Task: estimate the ML-HSE06 result for Mn on Sb's site in YPtSb (F-43m) (remark: further charges may be stable).
Answer: trap level E_t − E_v (0/-) 0.06 eV

Q: What does ML-HSE06 give for a vacant K site (VK) in K8Sb2Se (#156) (remark: further charges may be stable)?
A: The trap level E_t − E_v (0/-) is 0.39 eV.